Estimates for ideal, clean interfaces

P6/mmm LaGa2(0001) on Pbcn AlTaO4(010) by ML-estimated r2SCAN+rVV10 (remark: this method failed a lab check: work of separation) → work of separation 1.6 J/m²
I4/mcm Mo2B(211) on Pm-3m Ti3AlC(100) by ML-estimated r2SCAN+rVV10 → work of separation 4.6 J/m²
Fe(110) on Li2SiO3(100) (lithium metasilicate structure) by ML-estimated r2SCAN+rVV10 (remark: this method failed a lab check: a work of adhesion's change between two substrates) → work of separation 0.7 J/m²
Pm-3m Ni3Si(111) on R-3 CaPtF6(01-12) by ML-estimated r2SCAN+rVV10 (remark: this method failed a lab check: work of separation) → work of separation 0.8 J/m²
tetragonal TiGa3(112)/face-centered cubic Au(111) interface by ML-estimated r2SCAN+rVV10 → work of separation 2.3 J/m²
tetragonal NbP(101)/hexagonal TiB2(0001) interface by ML-estimated r2SCAN+rVV10 → work of separation 5 J/m²
hexagonal Hf3Al3C5(0001)/hexagonal WC(10-11) interface by ML-estimated r2SCAN+rVV10 → work of separation 3.1 J/m²
hexagonal Nb3Se4(10-10)/face-centered cubic Al(110) interface by ML-estimated r2SCAN+rVV10 → work of separation 1.4 J/m²